Rough figures, taken from calculations and perturbed at random

We ran approximate HSE06 on La on Hf's site next to interstitial F in monoclinic HfO2 (space group P21/c) (remark: the host may rearrange around La_Hf–F_i(+1); a lower state of La_Hf–F_i(+1) may be missing; the host may rearrange around La_Hf–F_i(0)) and found that its transition level above valence band (+1/0) is 0.55 eV.
We ran approximate HSE06 on carbon on the oxygen site paired with a Hf_Si substitution in α-quartz SiO2 (remark: C_O–Hf_Si(+2) may not be converged; the host may rearrange around C_O–Hf_Si(+2)) and found that its binding energy (positive if they attract) (C_O(+2) + Hf_Si(0) → C_O–Hf_Si(+2)) is 1.17 eV.
When Ti at a site normally held by Zr paired with the Mg-on-Zr substitution at nearest-neighbour distance in monoclinic ZrO2 is calculated with approximate HSE06 (remark: the host may rearrange around Mg_Zr–Ti_Zr(+2); the host may rearrange around Mg_Zr–Ti_Zr(+1)), the energy of the +2/+1 transition above the valence band top is -0.11 eV.
We ran approximate HSE06 on interstitially diffusing Fe [0] in LaAlO3 (rhombohedral) (remark: At the highest saddle the closed shell isn't the lowest electronic state; If the spin changes on the way, to 2 unpaired electrons, the barrier in r2SCAN could be as low as 1.96 eV; If the spin changes on the way, to 2 unpaired electrons, the barrier in HSE06 could be as low as 1.80 eV) and found that its energy barrier for diffusion (excluding formation) (in all three dimensions) is 2.22 eV.
When the nearest-neighbour pair of one C atom in place of a host O atom and the Li interstitial in beta-Ga2O3 (space group C2/m) is calculated with approximate HSE06, the binding energy (positive if they attract) (C_O(-2) + Li_i(+1) → C_O–Li_i(-1)) is 1.4 eV.
We ran approximate HSE06 on Ru atom at an interstitial site in the 0 charge state in bulk 2H-MoS2 (remark: At the highest saddle the closed shell isn't the lowest electronic state; If the spin changes on the way, to 2 unpaired electrons, the barrier in r2SCAN could be as low as 0.87 eV; If the spin changes on the way, to 2 unpaired electrons, the barrier in HSE06 could be as low as 0.78 eV) and found that its migration barrier (within the (0 0 1) plane) is 1.01 eV.
We ran approximate HSE06 on Fe on Ga's site next to interstitial N in wurtzite GaN and found that its thermodynamic 0/-1 level above the valence band is 2.77 eV.
When the C_O-Ga_Al pair in alpha-Al2O3 (space group R-3c) is calculated with approximate HSE06 (remark: C_O–Ga_Al(+6) may not be converged; C_O(+6) may not be converged), the binding energy (attraction positive) for C_O(+6) + Ga_Al(0) → C_O–Ga_Al(+6) is -0.21 eV.
We ran approximate HSE06 on the Al_Si-Cl_C pair in 4H-SiC and found that its binding energy (positive if they attract) (Al_Si(-1) + Cl_C(+3) → Al_Si–Cl_C(+2)) is 1.6 eV.
When Pt on interstitial sites [+2] in Sc2O3 (space group Ia-3) (bixbyite) is calculated with approximate r2SCAN, the diffusion barrier (in all three dimensions) is 1.25 eV.
When the S_N substitutional defect and the N_i defect on neighbouring sites in wurtzite AlN is calculated with approximate HSE06 (remark: the host may rearrange around S_N–N_i(-2)), the binding energy of the pair in charge state -2 is 1.59 eV.
When Y occupying one Hf site and a vacancy left by a missing O atom side by side in HfZrO4 (space group Pc) (an ordered alloy) is calculated with approximate HSE06, the binding energy of the complex formed via Y_Hf(-1) + v_O(-2) → Y_Hf–v_O(-3) is -0.35 eV.
We ran approximate HSE06 on a nearest-neighbor pair of a V_Si vacancy and P at a Si site in beta-Si3N4 (space group P63/m) (remark: P_Si–v_Si(-5) may not be converged; P_Si–v_Si can rearrange into a lower defect; v_Si(-4) may not be converged; v_Si can rearrange into a lower defect) and found that its energy gain upon P_Si(-1) + v_Si(-4) → P_Si–v_Si(-5) is -0.81 eV.
We ran approximate HSE06 on a vacancy on the germanium site beside a S_Ge substitution in diamond-cubic Ge (space group Fd-3m) and found that its association energy for S_Ge(+1) + v_Ge(-2) → S_Ge–v_Ge(-1) is 2.1 eV.
We ran approximate r2SCAN on Co_i carrying total charge +1 in InGaAs2 (space group P-4m2) (ordered zinc-blende, unpaired electrons: 2) (remark: The search reached its limit of time before it had tried every likely hop, so a lower path is likelier than usual) and found that its rate-limiting migration barrier (within the (0 0 1) plane) is 0.17 eV.
When S migration by the interstitial mechanism in HfSiO4 (space group I41/amd) (zircon-type, charge -2) is calculated with approximate HSE06 (remark: In r2SCAN a form with the displaced host atom further from the guest, or the host further rearranged, lies up to 0.7 eV below the lowest compact form), the migration barrier (along [0 0 1]) is 0.29 eV.
We ran approximate r2SCAN on Li on interstitial sites in the +1 charge state in TiO2 (space group P42/mnm) (rutile) (remark: The lowest form's or the saddle's largest moves, in the smaller cell and then in HSE06, add up to over 0.8 Å, so HSE06's value is less sure) and found that its kinetic barrier to long-range diffusion (along [0 0 1]) is 0.3 eV.